Properties predicted by machine learning for possibly hypothetical materials

formula  theory  remark  V_t shift [V]
a-SiO2/(La,B)O_x/a-HfO2 (La:B = 75:25 in the interlayer)  ML-DFT (r2SCAN)  a learned potential made the glass; this method failed a lab check; the HfO2 is largely crystalline  -0.548
(B,Yb)O_x-inserted amorphous SiO2/HfO2 at a cation dose of 10.9×10¹⁴ cm⁻² (50% B, 50% Yb)  ML-DFT (r2SCAN)  a learned potential made the glass; this method failed a lab check; the HfO2 is largely crystalline  -0.196
amorphous SiO2/HfO2 with an oxide layer of 75% Pm and 25% Mo  ML-DFT (r2SCAN)  a learned potential made the glass; this method failed a lab check; the HfO2 is largely crystalline  -0.423
a-SiO2/(Pm,Ga)O_x/a-HfO2 (Pm:Ga = 75:25 in the interlayer)  ML-DFT (r2SCAN)  a learned potential made the glass; this method failed a lab check; the HfO2 is largely crystalline  -0.436
a-SiO2/(Mo,Mg)O_x/a-HfO2 (Mo:Mg = 50:50 in the interlayer)  ML-DFT (r2SCAN)  a learned potential made the glass; this method failed a lab check; the HfO2 is largely crystalline  -0.240
(Ta,Zr)O_x-inserted amorphous SiO2/HfO2 at a cation dose of 10.9×10¹⁴ cm⁻² (50% Ta, 50% Zr)  ML-DFT (r2SCAN)  a learned potential made the glass; this method failed a lab check; the HfO2 is largely crystalline  -0.115
a-SiO2/(Sn,Eu)O_x/a-HfO2 (Sn:Eu = 75:25 in the interlayer)  ML-DFT (r2SCAN)  a learned potential made the glass; this method failed a lab check; the HfO2 is largely crystalline  -0.118
a-SiO2/(Eu,Nb)O_x/a-HfO2 (Eu:Nb = 75:25 in the interlayer)  ML-DFT (r2SCAN)  a learned potential made the glass; this method failed a lab check; the HfO2 is largely crystalline  -0.315